SrCuO2 [P4/mmm, #123], (112) facet, from the bulk band edges / ML-r2SCAN meta-GGA / IP 4.42 eV
CsK2CdI2Br3 [P-1, #2] / ML-r2SCAN+rVV10 / CBM effective mass 0.48 m₀